Machine-learning estimates, not calculations

P63/mmc Zr2InN(0001) on P213 PtAl(111) by ML-r2SCAN+rVV10 -> work of separation 4.98 J/m²
ZnAl2O4(100) (Fd-3m)/AgCuS(010) (Cmcm) interface by ML-r2SCAN+rVV10 -> work of separation 1.53 J/m²
ZrIr3(111) (Pm-3m)/Ta2O5(100) (C2/c) interface by ML-r2SCAN+rVV10 (remark: this method failed a lab check: work of separation) -> work of separation 1.92 J/m²
Cu(111) on OsB2(210) (ruthenium diboride structure) by ML-r2SCAN+rVV10 (remark: this method has passed no lab check, and failed one on pairs that react) -> work of separation 3.17 J/m²
SrHg(110) (Pm-3m)/YGe3(010) (Cmcm) interface by ML-r2SCAN+rVV10 -> work of separation 1.69 J/m²
Pm-3m K3AuO(100) on I4/mmm Ba2ZrS4(001) by ML-r2SCAN+rVV10 -> work of separation 0.46 J/m²
NiSi2(110) (Fm-3m)/Ti2AlN(0001) (P63/mmc) interface by ML-r2SCAN+rVV10 -> work of separation 4.47 J/m²
Im-3m V(100) on Fd-3m LuIr2(100) by ML-r2SCAN+rVV10 -> work of separation 5.05 J/m²
K2SO4(001) (Pnma)/CsPbCl3(100) (Pm-3m) interface by ML-r2SCAN+rVV10 -> work of separation 0.35 J/m²
CaBr2(010) (Pnnm)/Sr2PdO3(001) (Immm) interface by ML-r2SCAN+rVV10 -> work of separation 0.26 J/m²
Immm LiC(011) on Fdd2 Ag2O3(010) by ML-r2SCAN+rVV10 -> work of separation 1.92 J/m²
MgPd(110) (Pm-3m)/Cu(111) (Fm-3m) interface by ML-r2SCAN+rVV10 -> work of separation 2.89 J/m²